Estimates for ideal, clean interfaces

Ti₂AlC (0001) grown on NaTmS₂ (0001) by ML-predicted r²SCAN+rVV10 (remark: this method failed a lab check: work of separation) => interface separation energy 1.45 J/m²